These calculated values have been blurred a little, so none is exact

Crystal & Symmetry & System & Functional & Remark & Result \\
\hline
m-hafnium(IV) oxide & - & Sn–Sc complex (Sn_Hf–Sc_Hf) & approximate DFT-HSE06 & - & transition level (2+/0) above E_v 0.43 eV \\
4H-carborundum & - & vacancy–As complex (V_Si–As_Si) & approximate DFT-HSE06 & As_Si–v_Si(+1) can rearrange into a lower defect; As_Si–v_Si(0) can rearrange into a lower defect; As_Si–v_Si can rearrange into a lower defect & donor level (+/0) above E_v 0.55 eV \\
hafnium zirconate & Pc, No. 7 & W–La complex (W_Hf–La_Zr), an ordered alloy & approximate DFT-HSE06 & some electrons of La_Zr–W_Hf(-4) may be the host's own; some electrons of La_Zr–W_Hf(-5) may be the host's own; La_Zr–W_Hf(-5) may not be converged & transition level (4−/5−) above E_v 5.36 eV \\